Estimates for ideal, clean interfaces

K (100) (Im-3m) on HfRu (100) (Pm-3m) | ML-predicted r²SCAN+rVV10 | work of separation 1.22 J/m2
Nb5Si3 (110) (I4/mcm) on BaAg5 (0001) (P6/mmm) | ML-predicted r²SCAN+rVV10 | work of separation 2.54 J/m2
PtSb (10-10) (P6_3/mmc) on BaO (100) (Fm-3m) | ML-predicted r²SCAN+rVV10 (remark: this method failed a lab check: work of separation) | work of separation 0.47 J/m2
P6/mmm LaGa2(10-12) on Pm-3m SrMg(110) | ML-predicted r²SCAN+rVV10 | work of separation 1.61 J/m2
Ce (001) in contact with LaScO3 (010) | ML-predicted r²SCAN+rVV10 (remark: this method failed a lab check: a work of adhesion's change between two substrates) | work of separation 2.23 J/m2
MgTe (11-20) (P6_3mc) on Ge2As2Te5 (0001) (P-3m1) | ML-predicted r²SCAN+rVV10 | work of separation 0.26 J/m2
LaPb3 (110) (Pm-3m) on TiPtGe (110) (F-43m) | ML-predicted r²SCAN+rVV10 (remark: this method failed a lab check: work of separation) | work of separation 2.03 J/m2
NdHg (110) (Pm-3m) on HoS (100) (Fm-3m) | ML-predicted r²SCAN+rVV10 | work of separation 1.32 J/m2
Fm-3m Ag(100) on Pm-3m KZnF3(110) | ML-predicted r²SCAN+rVV10 (remark: this method failed a lab check: work of separation) | work of separation 0.51 J/m2
YSi2 (10-10) (P6/mmm) on CaZrO3 (001) (Pnma) | ML-predicted r²SCAN+rVV10 (remark: this method failed a lab check: work of separation) | work of separation 1.07 J/m2
Pd2Si (0001) (P-62m) on InGaO3 (0001) (P6_3/mmc) | ML-predicted r²SCAN+rVV10 (remark: this method failed a lab check: work of separation) | work of separation 1.77 J/m2
PdSi (011) (Pnma) on MgAl2C2 (0001) (P-3m1) | ML-predicted r²SCAN+rVV10 (remark: this method failed a lab check: work of separation) | work of separation 2.1 J/m2